Values estimated by a neural network (not calculations):

Compound, Space group, Functional, Elastic modulus [GPa]
gallium manganese germanide (Ga2MnGe2), "C2/m, #12", ML-r²SCAN, 92
intermetallic Pd2RhSn6, "P-31m, #162", ML-r²SCAN+rVV10, 79
ordered Ti0.875Zr0.125O2, "P-42m, #111", ML-r²SCAN, 151
Mn2Co2NiGeSb, Pmn21, ML-r²SCAN, 180
intermetallic Mo6Ti5, "C2/m, #12", ML-r²SCAN+rVV10, 173
calcium pyrovanadate (Ca2V2O7), "C2/m, #12", ML-r²SCAN, 89
intermetallic Y2Co2Ni8Pt3, "Cm, #8", ML-PBEsol, 195
GdZnGa, P63/mmc, ML-r²SCAN, 134
calcium platinum silver arsenide (Ca2Pt3AgAs4), "P-4m2, #115", ML-r²SCAN, 71
calcium magnesium tin oxide (CaMgSnO4), "I4/mmm, #139", ML-r²SCAN+rVV10, 129
Ti2CuAu, P4/nmm, ML-r²SCAN, 174
dysprosium lanthanum antimonide (DyLaSb), "P4/nmm, #129", ML-r²SCAN+rVV10, 89
calcium lanthanum silicide (CaLa4Si5), "P4/mmm, #123", ML-r²SCAN, 98
zirconium niobium nitride (Zr7Nb2N9), "Fm-3m, #225", ML-PBEsol, 396
CuInSiTe4Zn, "I-4, #82", ML-r²SCAN, 50
Cr2BiTe2Se, C2, ML-r²SCAN+rVV10, 60
FeMnMo17NiS39Ti2, "P1, #1", ML-r²SCAN, 81
lanthanum copper antimonide (La3Cu3Sb4), "I-43d, #220", ML-r²SCAN+rVV10, 125
GeNiTe4, "P2/m, #10", ML-r²SCAN+rVV10, 47
strontium tin oxide (Sr2Sn7O16), "R-3, #148", ML-r²SCAN, 144
titanium tin oxide (Ti3Sn2O10), "P4_2/mnm, #136", ML-r²SCAN+rVV10, 285
PtCa3S4, Cm, ML-r²SCAN+rVV10, 71
manganese palladium gold oxide (MnPdAu2O4), "C2/m, #12", ML-r²SCAN+U, 121
intermetallic Mg4Rh3Ag, "I4/mmm, #139", ML-r²SCAN, 146